Compound & Space group & Case & Functional & Result \\
\hline
eta-carbide Ni₂Mo₄C & - & - & ML-r2SCAN meta-GGA & c_v at 298 K 0.295 J g⁻¹ K⁻¹ \\
monoclinic In₅Cd₅Mg₂ & C2/m & - & ML-r2SCAN meta-GGA & ε_2^inter(3 eV) 5.19 \\
(111) tetragonal Cu₂Te₂O₅Br₂ surface & P4̄ & from the bulk band edges & ML-r2SCAN meta-GGA & electron affinity (EA) 5.12 eV \\
Sr2Rh3PdSn4 & P-4m2 & - & ML-r2SCAN meta-GGA & ρλ 14.6 ×10⁻¹⁶ Ω m² \\